Properties predicted by machine learning.

- trigonal LiGaTa2Se6 (lithium gallium tantalum selenide) [P-31c, No. 163]: ML-r2SCAN+rVV10 elastic constant C11 117 GPa
- tetragonal intermetallic VNi4Al5 [P4/mmm, No. 123]: ML-r²SCAN elastic constant C11 230 GPa
- orthorhombic intermetallic Y7Mg10 [Pma2, No. 28]: ML-r²SCAN elastic constant C11 75 GPa
- trigonal Sr12ZrSc6Al10Au3 [P3m1, No. 156]: ML-r²SCAN elastic constant C11 71 GPa
- TlP3F18 [P-3]: ML-r2SCAN+rVV10 elastic constant C11 32 GPa
- monoclinic intermetallic NbZnCoNi3 [C2, No. 5]: ML-r²SCAN elastic constant C11 304 GPa
- trigonal CrNbC (chromium niobium carbide) [P3m1, No. 156]: ML-r²SCAN elastic constant C11 398 GPa
- orthorhombic Cu3CoTe4 (copper cobalt telluride) [Ibam, No. 72]: ML-r2SCAN+rVV10 elastic constant C11 72 GPa
- GdTl2BiSe6 [Cc]: ML-r²SCAN elastic constant C11 56 GPa
- tetragonal K2BAl4 [I4/mmm, No. 139]: ML-r²SCAN elastic constant C11 79 GPa
- monoclinic WSe2S [C2/m, No. 12]: ML-r²SCAN elastic constant C11 59 GPa
- Y2MoSiO8 [P1]: ML-r²SCAN elastic constant C11 217 GPa
- monoclinic TlGaO2(OH)2 [Cm, No. 8]: ML-r2SCAN+rVV10 elastic constant C11 141 GPa
- orthorhombic intermetallic Y6CoIn2 [Imm2, No. 44]: ML-r²SCAN elastic constant C11 90 GPa
- Ca3TeO6 [P21/c]: ML-r²SCAN elastic constant C11 217 GPa
- Mg4CuGa [C2/c]: ML-r²SCAN elastic constant C11 81 GPa
- Ba3La5Al8Zn2 [C2/m]: ML-r²SCAN elastic constant C11 76 GPa
- BaP4 [P21/c]: ML-r2SCAN+rVV10 elastic constant C11 71 GPa
- tetragonal intermetallic TiMnPdZn [I-4m2, No. 119]: ML-r²SCAN elastic constant C11 173 GPa
- orthorhombic Nb8GaSi6Ge [Pmm2, No. 25]: ML-r²SCAN elastic constant C11 335 GPa
- triclinic Ba2ScCu3O6 (barium scandium copper oxide) [P1, No. 1]: ML-r²SCAN elastic constant C11 195 GPa
- orthorhombic Sb2As4Os3 [Pnma, No. 62]: ML-r²SCAN elastic constant C11 319 GPa
- monoclinic CaMgTi2Ga4O12 [C2/c, No. 15]: ML-r2SCAN+U elastic constant C11 229 GPa
- tetragonal Ge2H3InO5 [I-42d, No. 122]: ML-r2SCAN+rVV10 elastic constant C11 76 GPa